Formula	Symmetry	Functional	Plasma frequency along the direction where it is highest [eV]
Ga₂PdMg₃Y₃	No. 164	ML-DFT (r2SCAN)	3.56
Nb₄AgS₈	No. 6	ML-r2SCAN+rVV10	2.54
TaTi₄Sb₃	No. 140	ML-DFT (r2SCAN)	2.65
AuPd₅Fe₄	No. 123	ML-DFT (r2SCAN)	6.64
Ga₄IrRh₂Ru	No. 166	ML-DFT (r2SCAN)	5.09
In6Ga5Os3Pd2Au4	Pmmm	ML-DFT (r2SCAN)	4.61
Mg₂NbHf₃	No. 164	ML-DFT (r2SCAN)	3.36
Au₂Pt₃Ag₁₀La₅	No. 164	ML-DFT (r2SCAN)	3.50
Ti₃NO₂	No. 70	ML-DFT (r2SCAN)	4.08
PtBa₈As₃Te₄	No. 166	ML-r2SCAN+rVV10	1.08
RhNi₃ReGaTi₄	No. 63	ML-DFT (r2SCAN)	2.89
Au₅Y₆Si	No. 10	ML-DFT (r2SCAN)	3.59
Y₂CAu	No. 123	ML-DFT (r2SCAN)	4.36
Ba3Ca2Y10V5In5	P3m1	ML-DFT (r2SCAN)	1.51
Pt₂TaNi	No. 123	ML-DFT (r2SCAN)	4.89
Pd₅Ir₂In₈Zr₅	No. 123	ML-DFT (r2SCAN)	3.68
V₃₁Be₇TiC₃₂	No. 65	ML-DFT (r2SCAN)	3.69
Al₃Rh₂LaSi₂	No. 156	ML-DFT (r2SCAN)	5.10
RuCoCaSi₂	No. 119	ML-DFT (r2SCAN)	4.41
CuBaGe	No. 12	ML-DFT (r2SCAN)	4.11
CaMgPdSc2	R3m	ML-DFT (r2SCAN)	2.99
Gd4B3C4	P-1	ML-DFT (r2SCAN)	2.88
Ba₃Y₄HfAs₆Rh₆	No. 156	ML-DFT (r2SCAN)	3.28
ZrPdTlTe₃	No. 63	ML-r2SCAN+rVV10	3.01
Ga₃Ti₂Zr₄P₃	No. 15	ML-DFT (r2SCAN)	2.76
GaTi₂	No. 140	ML-DFT (r2SCAN)	4.10
Au₅Hf₃	No. 65	ML-DFT (r2SCAN)	3.79
Ru₂Al₆LaBa₃	No. 36	ML-DFT (r2SCAN)	2.81
AuPd₃Cu₂ScEr₅	No. 123	ML-DFT (r2SCAN)	4.93
Pt₅ZrTi₂	No. 55	ML-DFT (r2SCAN)	2.70
Bi₅VZr₁₀	No. 146	ML-DFT (r2SCAN)	1.90
Al₃Y₅N	No. 193	ML-DFT (r2SCAN)	2.72